Surrogate-model predictions

When Ta₄₉Te₁₅ in #1 is calculated with ML-r2SCAN, the shear modulus μ is 46 GPa.